Predictions of a model fitted to DFT for known or invented materials.

ML-r²SCAN+rVV10 gives Co(0001) on SiO2(110) (rutile structure) (remark: this method failed a lab check) an interfacial cleavage energy of 1.2 J/m².